compound & space group & system & functional & remark & result \\
\hline
Tl (0001)/matlockite-type LaOBr (001) & - & - & ML-r²SCAN+rVV10 & this method failed a lab check & W$_{sep}$ 0.26 J m-2 \\
hexagonal YN (yttrium(III) nitride) & P6$_{3}$mc, hexagonal & - & ML-r2SCAN & without LO-TO splitting & ω$_{max}$(Γ) 480 1/cm \\
monoclinic Y$_{32}$SiSn$_{7}$Ge$_{16}$ & Cm, monoclinic & - & ML-r2SCAN & - & formation enthalpy -0.94 eV atom⁻¹ \\
cubic beryllium gallium sulfide (BeGa$_{2}$S$_{4}$) & Fd-3m, cubic & temperature: 300 & ML-r2SCAN & - & isotopically pure average lattice thermal conductivity at 300 K (r2SCAN, BTE) 5.6 W/m-K \\
hexagonal KSr(CO$_{3}$)F (potassium strontium fluorocarbonate) & P-6m2, hexagonal & - & ML-r2SCAN & - & predicted band-gap energy 4.61 eV \\
orthorhombic Y$_{11}$Rh$_{4}$In$_{9}$ intermetallic & Cmmm, orthorhombic & (110) surface & ML-r2SCAN & - & surface energy per unit area 1.19 J m-2 \\
Cd$_{0.75}$Zn$_{0.25}$Se/Zn$_{0.5}$Mg$_{0.5}$Se$_{0.5}$Te$_{0.5}$ interface, (001) orientation, at the in-plane lattice constant of InP & - & - & ML-HSE06 + SOC & this method failed a lab check & conduction-band edge of the second layer above that of the first layer 1.11 eV \\
LiZr3S6 & P-3m1 & - & ML-PBEsol & - & resistivity ρ at 300 K 96 μΩ-cm \\
glassy Al$_{0.38}$Si$_{0.34}$Ta$_{0.28}$O$_{1.04}$N$_{0.61}$ & - & - & ML-HSE06 & a learned potential made the glass & predicted band gap including tail states 3.54 eV \\
trigonal strontium aluminum antimonide (SrAlSb) & P3m1, trigonal & - & ML-HSE06 & - & predicted band-gap energy 0.15 eV \\
orthorhombic radium nickel fluoride (RaNiF$_{4}$) & Cmc2$_{1}$, orthorhombic & - & ML-r²SCAN+U & - & predicted band-gap energy 5.03 eV \\
monoclinic barium scandium arsenide (Ba$_{3}$Sc$_{2}$As$_{4}$) & C2/c, monoclinic & scandium on the barium site (Sc$_\text{Ba}$) & ML-HSE06 & further charges may be stable & (+1/0) donor level above the valence band 1.41 eV \\
cubic Ga$_{7}$BP$_{8}$ & F-43m, cubic & 300 K & ML-r2SCAN & - & isotopically pure κ$_{ph}$ 51 W/m-K \\
tetragonal Zr$_{2}$Rh$_{2}$InBi intermetallic & I-42d, tetragonal & - & ML-r2SCAN & without LO-TO splitting & ω$_{max}$(Γ) 212 1/cm \\
trigonal Ba$_{3}$MgGe$_{2}$O$_{8}$ & P-3m1, trigonal & (01-12) surface, from the bulk band edges & ML-HSE06 & - & ionization potential (IP) 6.67 eV \\
amorphous Li72Co28 oxynitride with 49% N & - & - & ML-r2SCAN & a learned potential made the glass & static relative permittivity 11.0 \\
amorphous Ga43Te57 & - & - & ML-r²SCAN+rVV10 & a learned potential made the glass & formation energy E$_{f}$ -0.28 eV atom⁻¹ \\
Sc3ZnAg3Se7 & P-1 & - & ML-r²SCAN, quasi-harmonic to first order & - & direction-averaged linear expansion coefficient α$_{L}$(300 K) computed with the r2SCAN functional 15.9 ppm/°C \\
monoclinic copper zirconium oxide (CuZr$_{2}$O$_{5}$) & Cc, monoclinic & - & ML-r2SCAN & - & predicted band-gap energy 0.97 eV \\
M-GdNbO$_{4}$ (010)/cubic ZnS (110) junction, coincidence cell 2 & - & - & ML-r²SCAN+rVV10 & this method failed a lab check & W$_{sep}$ 0.56 J m-2 \\
Ba3Sr3Cu6Si4S15 & C2/c & neutral S vacancy, S-rich & ML-r²SCAN+rVV10 & - & defect formation enthalpy ΔH$_{f}$ 3.05 eV \\
YScTe3 & R-3m & Y migration by the vacancy mechanism, charge: 3, path: the easiest & ML-r²SCAN+rVV10 on a learned potential's paths & - & activation energy for migration 1.48 eV \\
monoclinic sodium bismuth gallium selenide (Na$_{2}$BiGaSe$_{4}$) & P2/c, monoclinic & - & ML-r2SCAN & - & electronic part of the relative permittivity (ε$_{el}$) 7.54 \\
TaN (100) contact to ZrS$_{2}$ monolayer & - & - & ML-r²SCAN+rVV10 with HSE06 band edges & this method failed a lab check & n-type barrier height 0.36 eV \\
In0.625Ga0.375As0.5P0.5/GaAs0.5Sb0.5 on GaAs(001) & - & - & ML-HSE06 + SOC & this method failed a lab check & conduction-band edge of the second layer above that of the first layer 0.40 eV \\
GaAl/a-SiO$_{2}$ & - & - & ML-r2SCAN & a learned potential made the glass; this method failed a lab check & Φ$_{m}$,eff 4.07 eV \\
rhombohedral barium yttrium ruthenium oxide (Ba$_{3}$YRuO$_{6}$) & R-3c, rhombohedral & (11-20) surface & ML-r2SCAN & - & ionization potential (IP) 1.70 eV \\
glassy Ge$_{43}$Si$_{8}$Se$_{49}$ (at.%) & - & - & ML-r²SCAN+D3 & a learned potential made the glass & predicted band gap E$_{g}$ excluding band-tail states 1.50 eV \\
Ni4As2Pd3Au2 & Fmmm & - & ML-r2SCAN & - & predicted band-gap energy 0.00 eV \\
orthorhombic yttrium gallium selenide (Y$_{4}$GaSe$_{3}$) & Cmmm, orthorhombic & - & ML-r2SCAN & - & plasma energy 3.51 eV \\
K3NaAg2P2 & P21/c & - & ML-r2SCAN & - & hole eff. mass 2.85 m_e \\
orthorhombic copper chromium oxide (Cu$_{2}$CrO$_{3}$) & Imm2, orthorhombic & - & ML-HSE06 & - & predicted band-gap energy 1.32 eV \\